{"compound": "Ti3Au2", "space_group": "Cmcm", "system": "(3 1 0) facet", "method": "ML-r²SCAN", "work function Φ [eV]": 4.05}
{"compound": "Ag2GaAlSe4", "space_group": "I-4", "system": "v_{Al}", "method": "ML-r2SCAN with HSE06 band edges", "remark": "further charges may be stable", "acceptor ionization energy (0/−) [eV]": 0.68}
{"compound": "Cs2MgGeTe4", "space_group": "Fddd", "method": "ML-r2SCAN+rVV10", "isotopically pure average lattice thermal conductivity at 300 K (r2SCAN, BTE) [W/(m·K)]": 0.37}
{"compound": "TiSnB2PbO8", "space_group": "Cmc2_1", "method": "ML-r2SCAN+U", "remark": "without LO-TO splitting", "highest phonon wavenumber at q = 0 (without LO–TO splitting) [1/cm]": 1223}
{"compound": "Cr6TeSe2S12", "space_group": "I4/m", "system": "Ta on Te's site", "method": "an ML model of the study of a defect (r2SCAN+rVV10, against HSE06's band edges)", "remark": "further charges may be stable", "defect formation energy at mid-gap under the most favorable growth conditions [eV]": 1.59}
{"compound": "amorphous Si0.63Al0.23Ti0.14O1.89", "method": "ML-HSE", "remark": "a learned potential made the glass", "predicted band gap including tail states [eV]": 4.54}
{"compound": "Cr4C3N", "space_group": "R3m", "system": "(10-14) facet", "method": "ML-r²SCAN", "CO adsorption energy (r2SCAN) [eV]": -2.45}
{"compound": "Sr3Ga2P4", "space_group": "Pnnm", "system": "Ga_{P}", "method": "ML-HSE", "remark": "further charges may be stable", "acceptor ionization energy (0/−) [eV]": 0.66}
{"compound": "Si0.09375Ge0.90625/In0.625Ga0.375P on In0.75Al0.25As(001)", "method": "ML-HSE06+SOC", "remark": "this method failed a lab check", "VBM of Si0.09375Ge0.90625 relative to In0.625Ga0.375P [eV]": 0.85}
{"compound": "La5InS8", "space_group": "P2_1", "method": "ML-r²SCAN", "effective mass of a hole (m*h) [m₀]": 1.03}
{"compound": "TaZr2Co9", "space_group": "R-3m", "system": "(11-26) facet", "method": "ML-r²SCAN", "work function Φ [eV]": 4.18}
{"compound": "a-Zn2La2O5 in contact with GaN", "method": "ML-r2SCAN with hybrid band edges", "remark": "a learned potential made the glass; this method failed a lab check", "CBM of Zn2La2O5 relative to GaN [eV]": 0.76}
{"compound": "KBi2RuF6", "space_group": "R3", "system": "temp. 300 K", "method": "ML-r²SCAN", "isotopically pure lattice thermal conductivity [W/(m·K)]": 0.91}
{"compound": "Ag3HgS6", "space_group": "R3", "method": "ML-r²SCAN", "plasma frequency [eV]": 2.44}
{"compound": "Ba7U3Sn3Te3O28", "space_group": "Cmcm", "method": "ML-r²SCAN", "enthalpy of formation [eV/atom]": -2.59}
{"compound": "K4HfCdSnHgS8", "space_group": "P-1", "method": "ML-r²SCAN", "enthalpy of formation [eV/atom]": -1.17}
{"compound": "Fm-3m MgO (100) deposited on P4_2/mnm SnO2 (101), lattice match 3", "method": "ML-r2SCAN+rVV10 with HSE06 band edges", "VBM of MgO relative to SnO2 [eV]": 0.08}
{"compound": "Cs3Ca2F7", "space_group": "P4_2/mnm", "system": "(0 0 1) facet", "method": "ML-r²SCAN", "surface formation energy [J m-2]": 0.25}
{"compound": "CsAgZrS3", "space_group": "P2_13", "method": "ML-r2SCAN+rVV10", "isotopically pure average lattice thermal conductivity at 300 K (r2SCAN, BTE) [W/(m·K)]": 0.79}
{"compound": "HfGa3Ge", "space_group": "P-3m1", "method": "ML-r²SCAN", "bulk modulus K [GPa]": 90}
{"compound": "1L-WSi2N4 supported on Sn (101)", "method": "ML-r2SCAN+rVV10", "unrelaxed W_sep [J m-2]": 0.29}
{"compound": "amorphous La97Hf3 oxynitride with 38% N", "method": "ML-r2SCAN+rVV10", "remark": "a learned potential made the glass", "material density [g/cm3]": 6.15}
{"compound": "CaTa15O16", "space_group": "Fmm2", "method": "ML-r²SCAN", "enthalpy of formation [eV/atom]": -2.23}
{"compound": "Cs2CoI5", "space_group": "Fmm2", "method": "ML-r2SCAN+U+rVV10", "effective mass of a hole (m*h) [m₀]": 1.38}
{"compound": "interface of In0.6875Al0.3125P with Si0.9375Sn0.0625, (110) orientation, at the in-plane lattice constant of In0.232Ga0.768As", "method": "ML-HSE06+SOC", "remark": "this method failed a lab check", "VBM of In0.6875Al0.3125P relative to Si0.9375Sn0.0625 [eV]": -0.64}
{"compound": "K3Li2PtBr9", "space_group": "P-3m1", "method": "ML-r²SCAN", "effective mass of a hole (m*h) [m₀]": 1.82}
{"compound": "Ba3LaAl10Ga2Au", "space_group": "Imm2", "method": "ML-r²SCAN", "plasma frequency [eV]": 3.00}
{"compound": "K2UTiO6", "space_group": "P2_1/c", "method": "ML-r²SCAN", "predicted band-gap energy [eV]": 2.14}
{"compound": "Li2Ca2Si5O13", "space_group": "P-1", "method": "ML-r²SCAN", "effective mass of electrons [m₀]": 0.53}
{"compound": "amorphous Te0.45S0.18Si0.17Sb0.13Ge0.07", "method": "ML-r2SCAN+D3", "remark": "a learned potential made the glass", "ΔE_form [eV/atom]": -0.14}
{"compound": "SrLaPS", "space_group": "P-1", "method": "ML-HSE", "high-frequency dielectric constant": 6.85}
{"compound": "HfCoIrZn", "space_group": "F-43m", "method": "ML-r²SCAN", "plasma frequency [eV]": 2.95}